These calculated values have been blurred a little, so none is exact

approximate HSE06 predicts that Cl on C's site next to interstitial F in 4H-SiC has a fixed-charge binding energy (q = +1) of 1.82 eV.
approximate HSE06 predicts that a complex of a vacant Si site and interstitial F in silicon (remark: the host may rearrange around v_Si(-2)) has a binding energy (positive if they attract) (Fermi level at the conduction band's bottom) of 1.74 eV.
approximate HSE06 gives the Hf_Al-O_N complex in wurtzite AlN an association energy for Hf_Al(0) + O_N(-1) → Hf_Al–O_N(-1) of 1.3 eV.
approximate HSE06 predicts that the first-neighbour pair formed by La on the Hf sublattice and an empty O lattice site in monoclinic HfO2 [P21/c] has an energy released by the reaction La_Hf(-1) + v_O(-1) → La_Hf–v_O(-2) of 0.44 eV.
approximate HSE06 predicts that the P-on-Ge substitution immediately neighbouring the P-on-Ge substitution in diamond-cubic Ge [Fd-3m] has a pair binding energy for a Fermi level at the valence band's top of -1 eV.
approximate HSE06 predicts that a Mg_Zr substitution beside Cl in place of one O atom in monoclinic ZrO2 has a complex binding energy with E_F at the conduction band's bottom of 1.17 eV.
approximate HSE06 gives a complex of Be at a B site and a V_B vacancy in h-BN [P63/mmc] (remark: Be_B–v_B can rearrange into a lower defect; v_B can rearrange into a lower defect) a binding energy (positive if they attract) (Be_B(-1) + v_B(-1) → Be_B–v_B(-2)) of -0.47 eV.
approximate HSE06 predicts that Si on the Ga sublattice paired with Al substituting for Zn at nearest-neighbour distance in InGaZnO4 [P2/m] (an ordered alloy) has a defect-pair binding energy for Al_Zn(+1) + Si_Ga(+1) → Al_Zn–Si_Ga(+2) of -0.31 eV.